Estimates for ideal, clean interfaces

According to ML-estimated r2SCAN+rVV10, Nd(0001) deposited on Ba₂PbO₄(001) (remark: this method failed a lab check: work of separation) has a work per unit area to separate the interface into two free surfaces of 3.42 J/m2.
At the ML-estimated r2SCAN+rVV10 level, BP(100) deposited on ThSe₂(100) shows a work per unit area to separate the interface into two free surfaces of 1.75 J/m2.
According to ML-estimated r2SCAN+rVV10, YMg(110) deposited on Pd(111) has a work per unit area to separate the interface into two free surfaces of 4.21 J/m2.
At the ML-estimated r2SCAN+rVV10 level, Cu(111) deposited on AgTaF₆(001) (remark: this method failed a lab check: work of separation) shows a work per unit area to separate the interface into two free surfaces of 0.87 J/m2.
At the ML-estimated r2SCAN+rVV10 level, YAg(110) deposited on Ti₂AlC(0001) shows a work per unit area to separate the interface into two free surfaces of 2.85 J/m2.
At the ML-estimated r2SCAN+rVV10 level, Ta₃Al₂C(100) deposited on Lu₂O₃(100) (remark: this method failed a lab check: work of separation) shows a work per unit area to separate the interface into two free surfaces of 2.24 J/m2.
At the ML-estimated r2SCAN+rVV10 level, RuO₂(110) deposited on Na₂Te(111) (remark: this method failed a lab check: work of separation) shows a work per unit area to separate the interface into two free surfaces of 0.64 J/m2.
At the ML-estimated r2SCAN+rVV10 level, YH₂(111) deposited on AlP(110) (remark: this method failed a lab check: work of separation) shows a work per unit area to separate the interface into two free surfaces of 1.23 J/m2.
At the ML-estimated r2SCAN+rVV10 level, hexagonal C(0001) deposited on Co₂Al₉(101) shows a work per unit area to separate the interface into two free surfaces of 0.36 J/m2.
At the ML-estimated r2SCAN+rVV10 level, the interface between Nb(110) and MgB₂(101̄1) (remark: this method has passed no lab check, and failed one on pairs that react) shows a reversible work per unit area to separate the interface into two free surfaces of 3.74 J/m2.
At the ML-estimated r2SCAN+rVV10 level, I4/mmm WSi2(101) on Cmcm TiSi2(021) shows a work per unit area to separate the interface into two free surfaces of 2.71 J/m2.
At the ML-estimated r2SCAN+rVV10 level, LaB₆(111) deposited on ε-GaSe(0001) (remark: this method failed a lab check: work of separation) shows a work per unit area to separate the interface into two free surfaces of 0.34 J/m2.
According to ML-estimated r2SCAN+rVV10, Fm-3m ThGe(100) on Cmcm HfGe2(010) has a work per unit area to separate the interface into two free surfaces of 1.95 J/m2.
At the ML-estimated r2SCAN+rVV10 level, Cmcm FeAl6(111) on P63/mmc Zn(0001) shows a work per unit area to separate the interface into two free surfaces of 1.53 J/m2.
According to ML-estimated r2SCAN+rVV10, TiSi(210) deposited on AgTaF₆(001) (remark: this method failed a lab check: work of separation) has a work per unit area to separate the interface into two free surfaces of 1.1 J/m2.
At the ML-estimated r2SCAN+rVV10 level, Ir₃Si(101) deposited on LuPd(110) shows a work per unit area to separate the interface into two free surfaces of 4.09 J/m2.